Estimated by a model fitted to DFT

[ML-predicted HSE06] InGaZnO4 (P2/m), first-neighbour pair formed by a single Zr atom replacing In and the Cd-on-In substitution, an ordered alloy: binding energy of the pair in charge state +1 = 0.18 eV
[ML-estimated HSE06] monoclinic HfO2, La on Hf's site next to Mo on Hf's site (remark: shallow levels aren't counted): 0/-1 thermodynamic level (from VBM) = 3.49 eV
[ML-estimated HSE06] 4H-SiC (P63mc), complex of one H atom in an interstitial position and a single Be interstitial at nearest-neighbour separation: binding energy associated with Be_i(+2) + H_i(-1) → Be_i–H_i(+1) = 2.3 eV
[ML-HSE06] zinc-blende InP, Be on In's site next to Ge on In's site: binding energy (Fermi level at the valence band's top) = 0.23 eV
[ML-estimated HSE06] tetragonal SrTiO3, Ti vacancy adjacent to one C atom in place of a host Ti atom: binding energy (positive if they attract) (Fermi level at the host's own trapped hole's level) = 0.64 eV
[ML-estimated r2SCAN] bixbyite Y2O3, F in interstitial configuration with charge +1: kinetic barrier to long-range diffusion = 1.99 eV
[ML-predicted HSE06] quartz (SiO2) (P3221), P_O-Li_i pair: binding energy for P_O(+1) + Li_i(+1) → P_O–Li_i(+2) = -0.95 eV
[surrogate HSE06] α-Al2O3, nearest-neighbour configuration of Ti at a site normally held by Al and Nb on the Al sublattice (remark: shallow levels aren't counted): ε(-1/-2) − E_V = 7.39 eV
[ML-HSE06] quartz-type GeO2, O vacancy paired with interstitial Ni (remark: shallow levels aren't counted): +2/+1 charge-state transition energy above the VBM = 2.48 eV
[ML-HSE06] Hf0.5Zr0.5O2 in hafnia's polar orthorhombic form, with Hf and Zr in alternate (001) planes, Cu on Zr's site next to Lu on Hf's site (remark: shallow levels aren't counted): -1/-2 thermodynamic level (from VBM) = 1.38 eV
[ML-HSE06] hexagonal La2O3, Ga on La's site next to S on O's site (remark: shallow levels aren't counted): (+6/+4) level measured from the valence band maximum = 1.14 eV
[surrogate HSE06] cubic BN, C on B's site next to F on N's site: association energy for C_B(0) + F_N(0) → C_B–F_N(0) = 2.67 eV
[surrogate HSE06] 3C-GaP, F on the P sublattice immediately neighbouring a single As atom replacing P: pair binding energy for a Fermi level at mid-gap = 0.39 eV
[estimated HSE06] wurtzite AlN, C_i [0]: long-range migration barrier = 1.88 eV
[surrogate HSE06] beta-Ga2O3, Ga on the O sublattice as a nearest neighbour of the Al_Ga substitutional defect (remark: shallow levels aren't counted): +3/+1 ionization level above the VBM = 2.58 eV
[surrogate HSE06] monoclinic ZrO2, 1NN complex of a single Te atom replacing O with Ga at a site normally held by Zr (remark: shallow levels aren't counted): thermodynamic +3/+1 level above the valence band = 1.53 eV
[ML-estimated r2SCAN] rock-salt ZrN, substitutional Re on the N sublattice diffusing with a N vacancy: migration enthalpy = 3.99 eV
[estimated HSE06] wurtzite GaN (P63mc), Lu on Ga's site next to Si on N's site (remark: shallow levels aren't counted): ε(+2/+1) referenced to the valence band edge = 0.66 eV
[ML-estimated HSE06] C (Fd-3m), Ga at a C site next to interstitial N (remark: shallow levels aren't counted): 0/-1 charge-state transition energy above the VBM = 3.21 eV
[ML-predicted HSE06] zinc-blende GaAs, Te at an As site next to Zr replacing a Ga atom: charge-conserving binding energy for Te_As(+1) + Zr_Ga(+1) + 2 e⁻ → Te_As–Zr_Ga(0) = -0.04 eV
[ML-HSE06] bixbyite In2O3, complex of Ba substituting for In and a Sc_In substitution: charge-conserving binding energy for Ba_In(+1) + Sc_In(0) → Ba_In–Sc_In(+1) = 0.43 eV
[estimated HSE06] rhombohedral LaAlO3 (R-3c), Mg on Al's site next to Nb on La's site: binding energy for all-neutral constituents = 4.1 eV
[ML-HSE06] diamond cubic Si (Fd-3m), nearest-neighbor pair of a Co_i interstitial and Pd replacing a Si atom: charge-conserving binding energy for Pd_Si(-1) + Co_i(0) → Pd_Si–Co_i(-1) = 1.17 eV
[estimated HSE06] CaF2 (Fm-3m), Hf on Ca's site next to Y on Ca's site (remark: shallow levels aren't counted): ε(+1/0) − E_V = 8.58 eV
[estimated HSE06] zinc-blende ZnTe, Se on Te's site next to a vacancy of Zn: binding energy when E_F lies at the conduction band's bottom = 0.17 eV